Rough figures, taken from calculations and perturbed at random

With approximate HSE06, we obtain for a complex of a F dopant on a C site and a vanadium dopant on a Si site in 4H-SiC in #186 (remark: at or just beyond a band edge in HSE06) a trap level Et − Ev (−/2−) of 3.02 eV.
With approximate HSE06, we obtain for the Hf_Ga-Sn_Ga complex in β-Ga2O3 (remark: at or just beyond a band edge in HSE06) a thermodynamic +2/0 level above the valence band of 4.08 eV.
With approximate HSE06, we obtain for Ga on the Sn sublattice with In on the Sn sublattice as its nearest neighbour in rutile SnO2 (remark: the host may rearrange around Ga_Sn–In_Sn(0)) a position of the 0/-1 level above the VBM of 0.53 eV.
With approximate HSE06, we obtain for Si substituting for N beside Ge at a Si site in β-Si3N4 in P63/m (remark: Ge_Si–Si_N can rearrange into a lower defect) a +3/+2 thermodynamic level (from VBM) of 1.03 eV.
With approximate HSE06, we obtain for Hf on In's site next to interstitial O in crystalline InGaZnO4, with Ga and Zn ordered in rows a ε(+1/-1) above the valence band maximum of 2.79 eV.
With approximate HSE06, we obtain for the F_O-Ti_Al pair in α-Al2O3 in R-3c a transition level above valence band (0/-2) of 7.7 eV.
Calculations on a complex of one N atom in place of a host O atom and a single N atom replacing O at nearest-neighbour separation in hexagonal La2O3 with approximate HSE06 (remark: a level of N_O–N_O may be missing) yield a thermodynamic +3/+2 level above the valence band of 2.72 eV.
Calculations on an As_Si substitution next to magnesium replacing a silicon atom in alpha-quartz SiO2 in P3221 with approximate HSE06 (remark: the host may rearrange around As_Si–Mg_Si(+2); the host may rearrange around As_Si–Mg_Si(+1)) yield a +2/+1 ionization level above the VBM of 0.88 eV.
Calculations on a nearest-neighbor pair of Ta replacing a Hf atom and Mg replacing a Hf atom in polar orthorhombic HfO2 with approximate HSE06 (remark: some electrons of Mg_Hf–Ta_Hf(-5) may be the host's own; Mg_Hf–Ta_Hf(-5) may not be converged; some electrons of Mg_Hf–Ta_Hf(-6) may be the host's own; Mg_Hf–Ta_Hf(-6) may not be converged) yield a transition level above valence band (-5/-6) of 6.11 eV.
With approximate HSE06, we obtain for B on Al's site next to Li on Al's site in wurtzite AlN a E(0/-1) − E_VBM of 1.05 eV.
With approximate HSE06, we obtain for the F_O-V_O pair in monoclinic ZrO2 (remark: at or just beyond a band edge in HSE06) a ε(-1/-2) referenced to the valence band edge of 5.33 eV.
Calculations on a complex of a C_N substitution and a H_i interstitial in BN in F-43m with approximate HSE06 yield a 0/-2 level relative to the VBM of 5.36 eV.
Calculations on the C_N-Cd_Ga complex in wurtzite GaN with approximate HSE06 (remark: C_N–Cd_Ga(+4) may not be converged) yield a +4/+2 ionization level above the VBM of 0.75 eV.
With approximate HSE06, we obtain for N on O's site next to N on O's site in rhombohedral LaAlO3 in R-3c a position of the +2/+1 level above the VBM of 2.67 eV.